We used a machine-learned model to estimate what the named method would give for every value below; these are not calculations or measurements. Some random noise has been added.

ML-estimated HSE06 puts the pairing energy (isolated neutral defects minus neutral pair, positive if bound) for a vacancy on the O sublattice in rutile GeO2 after capturing a single F interstitial at 8.1 eV.
With the ML-estimated HSE06 functional, the binding energy (neutral pair relative to its separate neutral parts, positive if bound) for the Re_W substitutional defect immediately neighbouring Mn occupying one W site in WSe2 (P63/mmc) works out to 0.8 eV.
Note on substitutional Sb on the Se site and Mg substituting for W on neighbouring sites in monolayer WSe2: complex binding energy (sum of the two neutral formation energies minus that of the neutral pair) with ML-estimated HSE06 is 1.08 eV.
For a pair of adjacent defects in ZnTe comprising Sc at an interstitial site and Br occupying one Te site (remark: all defects neutral), the defect-defect binding energy expected from ML-estimated HSE06 is about -0.3 eV.
The predicted pair binding strength (energy by which the neutral pair lies below its separate neutral constituents) for a defect pair in rutile SnO2 with Ti at a site normally held by Sn next to Li at a site normally held by Sn, using ML-estimated HSE06, is 0.7 eV.
Entry for P occupying one O site and the Si_O substitutional defect in adjacent positions in the monoclinic ZrO2 lattice: ML-estimated HSE06 neutral complex binding energy = 0.5 eV.
In the case of substitutional Mo on the La site with the La vacancy as its nearest neighbour in rhombohedral LaAlO3, the binding energy (drop in energy from two distant neutral defects to one neutral pair) from ML-estimated HSE06 is 1.6 eV.
With ML-estimated HSE06, the defect binding energy (pair and separate parts all uncharged, positive means bound) for the Au_Ga substitutional defect directly beside one Mn atom in place of a host Ga atom in zinc-blende GaP is 0.9 eV.
ML-estimated HSE06 defect binding energy (pair and separate parts all uncharged, positive means bound) for B at an interstitial site and the Pd interstitial in adjacent positions in the GaAs lattice: 1.5 eV.
